These notes report only estimates from a machine-learned model of what the named methods would give, not calculations or measurements. Some random noise has been added.

The entry for a vacancy decorated with one Sn and two Al on adjacent substitutional sites in germanium records the ML-predicted HSE06 vacancy-dopant cluster binding energy (amount by which the neutral cluster lies below all its isolated neutral parts) as 1.99 eV.
For the Mo(110)/ZrO2(101) (tetragonal zirconia structure) boundary decorated with O impurities at 2.9e14 cm⁻² (remark: not checked against measurements), the relaxed adhesion energy (work per area to split the interface, minimized over which surface keeps the impurity) at the ML-predicted r2SCAN level of theory is 1.5 J/m2.
As for the Na interstitial at the ScPd3/Si(001) interface (remark: an idealized interface), the segregation energy (negative when the best interface site is more stable than a site inside the semiconductor) with ML-predicted r2SCAN comes out at about -1.00 eV.
What does ML-predicted HSE06 give for the pairwise binding energy of Bi occupying one B site paired with Mo at a site normally held by B at nearest-neighbour distance in BN (F-43m) (remark: all defects neutral)? 0.3 eV.
Based on ML-predicted r2SCAN+rVV10, the relaxed work of separation (impurity left on the energetically preferred surface) for Al(001) on ζ-Fe2N-type Mo2C(110) with N at a dose of 1.0e15 cm^-2 between them (remark: this method has passed no lab check, and failed one on pairs that react) is estimated at 2.7 J/m2.
The predicted interface segregation energy (lowest-energy interface site minus semiconductor bulk site) for Al on a host lattice site at the amorphous Sc0.9Si0.1O1.55/Ge(001) interface (remark: an idealized interface; a learned potential made the glass), using ML-predicted r2SCAN, is about -2.21 eV.
If ML-predicted r2SCAN+rVV10 is used for Pd(111) on HfO2(101) (tetragonal zirconia structure) with O at a dose of 4.5e14 cm^-2 where the two meet (remark: this method failed a lab check: a work of adhesion's change between two substrates), the resulting work of adhesion (energy per area to part the interface into relaxed surfaces, leaving the impurity where the energy is lower) is 1.2 J/m2.
For the work of separation (relaxed separated slabs minus the joined interface, per unit area, with the impurity on its preferred side) of the Sb(0001)/Sr-ended cubic perovskite-type SrMoO3(001) interface after the addition of H at 2.14 monolayer coverage (remark: this method has passed no lab check, and failed one on pairs that react), ML-predicted r2SCAN+rVV10 yields 0.5 J/m2.
At the ML-predicted HSE06 level, the binding energy (energy released when two neutral defects form a neutral pair) for the As-on-Se substitution immediately neighbouring Mg occupying one W site in monolayer WSe2 is 0.9 eV.
When the Sb_S substitutional defect and one Hf atom in an interstitial position in adjacent positions in the bulk 2H-MoS2 lattice (remark: all defects neutral) is treated with ML-predicted HSE06, the pair binding energy is about 0.7 eV.
In ML-predicted HSE06, the binding energy (separated minus paired, all defects neutral) associated with the nearest-neighbour pair of a substitutional vanadium atom and the Nb-on-Ge substitution in Ge is 0.75 eV.
The ML-predicted r2SCAN number for the segregation energy (best interface site versus semiconductor bulk, negative values favour pile-up) of S on a host lattice site at an interface site in the amorphous PrYO3/Ge(001) stack (remark: an idealized interface; a learned potential made the glass) is about -3.8 eV.
